Estimated by a model fitted to DFT

With surrogate HSE06, we obtain for the O_i–Fe_i complex in wurtzite GaN (remark: shallow levels aren't counted) a (2+/+) double donor level above the valence band of 1.09 eV.
With ML-predicted HSE06, we obtain for the Cr_i–C_O complex in monoclinic HfO2 in P2_1/c (remark: shallow levels aren't counted) a (2+/+) double donor level above the valence band of 2.48 eV.
Calculations on the H_i–Ag_Zr complex in monoclinic O2Zr in P2_1/c with ML-predicted HSE06 (remark: shallow levels aren't counted) yield a (0/-) acceptor level above the valence band of 1.5 eV.
Calculations on the Li_i–Co_i complex in cubic diamond (C) with ML-estimated HSE06 (remark: shallow levels aren't counted) yield a (0/-) acceptor level above the valence band of 5.25 eV.
With surrogate HSE06, we obtain for Hf on Al's site next to Mo on Al's site in α-Al2O3 in R-3c (remark: shallow levels aren't counted) a (2+/+) double donor level above the valence band of 3.78 eV.
Calculations on the H_i–Cu_La complex in hexagonal La2O3 with ML-estimated HSE06 (remark: shallow levels aren't counted) yield a (0/-) acceptor level above the valence band of 1.69 eV.
With ML-estimated HSE06, we obtain for the Te_O–Al_Ce complex in cubic CeO2 (remark: shallow levels aren't counted) a (3+/+) transition level above the valence band of 1.37 eV.
With ML-estimated HSE06, we obtain for the Mg_Hf–In_Hf complex in monoclinic ordered Hf0.5Zr0.5O2 in Pc (atomically ordered alloy) (remark: shallow levels aren't counted) a (+/0) donor level above the valence band of 0.68 eV.
Calculations on the H_i–As_O complex in B1 MgO with ML-estimated HSE06 (remark: shallow levels aren't counted) yield a (4+/3+) transition level above the valence band of 0.66 eV.
With estimated HSE06, we obtain for Mn on C's site next to interstitial C in 4H-SiC (remark: shallow levels aren't counted) a (0/-) acceptor level above the valence band of 2.16 eV.
With estimated HSE06, we obtain for the Mg_Al–Fe_Al complex in wurtzite AlN in P6_3mc (remark: shallow levels aren't counted) a (+/0) donor level above the valence band of 0.17 eV.
With ML-predicted HSE06, we obtain for the Zr_Y–Te_O complex in cubic O3Y2 (remark: shallow levels aren't counted) a (-/2-) double acceptor level above the valence band of 5.65 eV.
With estimated HSE06, we obtain for the Cr_i–Li_Si complex in low quartz (O2Si) (remark: shallow levels aren't counted) a (2+/+) double donor level above the valence band of 0.29 eV.
With ML-predicted HSE06, we obtain for Al on In's site next to Te on O's site in bixbyite In2O3 in Ia-3 (remark: shallow levels aren't counted) a (6+/4+) transition level above the valence band of 0.6 eV.
With surrogate HSE06, we obtain for the Na_i–Mo_Ga complex in beta-Ga2O3 (remark: shallow levels aren't counted) a (3+/2+) triple donor level above the valence band of 1.7 eV.
Calculations on the Cu_i–Mg_Hf complex in tetragonal HfO4Si in I4_1/amd with estimated HSE06 (remark: shallow levels aren't counted) yield a (+/0) donor level above the valence band of 1.1 eV.
Calculations on the Mo_W–Ca_W complex in 2H-Se2W in P6_3/mmc with estimated HSE06 (remark: shallow levels aren't counted) yield a (0/-) acceptor level above the valence band of 0.41 eV.
Calculations on the N_i–As_In complex in zinc-blende InP in F-43m with ML-estimated HSE06 (remark: shallow levels aren't counted) yield a (+/0) donor level above the valence band of 1.1 eV.
Calculations on S on Si's site next to interstitial Na in diamond cubic Si in Fd-3m with ML-estimated HSE06 (remark: shallow levels aren't counted) yield a (2+/+) double donor level above the valence band of 0.09 eV.
With ML-predicted HSE06, we obtain for the Cu_i–Cu_i complex in sphalerite-type CdTe (remark: shallow levels aren't counted) a (2+/0) transition level above the valence band of 1.45 eV.
With ML-predicted HSE06, we obtain for Ag on Zn's site next to Te on O's site in wurtzite ZnO in P63mc (remark: shallow levels aren't counted) a (3+/+) transition level above the valence band of 0.36 eV.
Calculations on the Li_i–F_i complex in hexagonal BN with estimated HSE06 (remark: shallow levels aren't counted) yield a (2+/0) transition level above the valence band of 0.05 eV.